This document contains no calculations or measurements, only machine-learned estimates of what each named method would give. Some random noise has been added.

The defect-defect binding energy obtained with ML-estimated HSE06 for the In_La substitutional defect in the first coordination shell of one O atom in an interstitial position in LaAlO3 (R-3c) (remark: all defects neutral) is about 0.63 eV.
This section concerns Ag occupying one Al site and an extra S atom between lattice sites in adjacent positions in the LaAlO3 lattice, whose neutral complex binding energy in ML-estimated HSE06 is 0.73 eV.
The table lists the ML-estimated HSE06 defect-pair binding energy for the nearest-neighbour pair of Ag at a site normally held by Zr and substitutional S on the O site in ZrSiO4 (remark: all defects neutral) as 2.0 eV.
Here the pair binding energy for BeO (P63mc) containing the Sb-on-O substitution and the B interstitial as nearest neighbours (remark: all defects neutral) is given by ML-estimated HSE06 as about 4.29 eV.
When Cl at a site normally held by C paired with a single Li interstitial at nearest-neighbour distance in SiC (F-43m) is treated with ML-estimated HSE06, the pair binding energy (energy of the isolated neutral defects minus that of the neutral pair) is 0.50 eV.
Entry for the nearest-neighbour pair of Sc at an interstitial site and Ba occupying one La site in hexagonal La2O3: ML-estimated HSE06 pair binding energy (energy of the isolated neutral defects minus that of the neutral pair) = about 4.4 eV.
In the ML-estimated HSE06 description of a single Nb interstitial with one Na atom in place of a host Y atom as its nearest neighbour in bixbyite Y2O3, the defect-pair binding energy (all species neutral, positive for attraction) is 6.47 eV.
The ML-estimated HSE06 prediction for the pair binding energy (energy of the isolated neutral defects minus that of the neutral pair) of P substituting for O and Sb on the O sublattice in adjacent positions in the HfSiO4 lattice is 1.4 eV.
With ML-estimated HSE06, the defect-pair binding energy for a defect pair in fluorite CaF2 with an extra Cu atom between lattice sites next to the C interstitial (remark: all defects neutral) is 5.1 eV.
For the association energy (energy released on pairing, with all species neutral) for the nearest-neighbour configuration of Mn at an interstitial site and interstitial Mn in HfZrO4, the ML-estimated HSE06 value is 0.6 eV.
For the first-neighbour pair formed by Nb on a host lattice site and a single Ti atom replacing C in diamond, ML-estimated HSE06 gives the complex binding energy (sum of the two neutral formation energies minus that of the neutral pair) as about 1.6 eV.
ML-estimated HSE06 binding energy for a single F atom replacing S paired with a single C interstitial at nearest-neighbour distance in zinc-blende ZnS (remark: all defects neutral): 3.1 eV.
